Surrogate-model predictions

[surrogate r2SCAN+rVV10] Rb2S(111) (Fm-3m)/NiCl2(0001) (R-3m) junction: work of separation = 0.24 J/m2
[surrogate r2SCAN+rVV10] Sn(101) (I4_1/amd)/TeO3(10-11) (R-3c) junction (remark: this method failed a lab check: work of separation): work of separation = 2.86 J/m2
[surrogate r2SCAN+rVV10] Pm-3m BaZrO3(100) on R-3m CuGaO2(01-12): work of separation = 1.57 J/m2
[surrogate r2SCAN+rVV10] Zn(0001) on a NbC(110) substrate (remark: this method has passed no lab check, and failed one on pairs that react): work of separation = 2.6 J/m2
[surrogate r2SCAN+rVV10] Mo3Ga(100) (Pm-3n)/BaSnF6(01-12) (R-3) junction (remark: this method failed a lab check: work of separation): work of separation = 0.92 J/m2
[surrogate r2SCAN+rVV10] Ag(111) on a WSi-terminated W5Si3(110) substrate (remark: this method has passed no lab check, and failed one on pairs that react): work of separation = 2.81 J/m2
[surrogate r2SCAN+rVV10] Nb(110) on a TiSi-terminated Ti5Si3(0001) substrate (remark: this method has passed no lab check, and failed one on pairs that react): work of separation = 3.99 J/m2
[surrogate r2SCAN+rVV10] Im-3m W(110) on P63/mmc Cr2AlC(0001): work of separation = 5.85 J/m2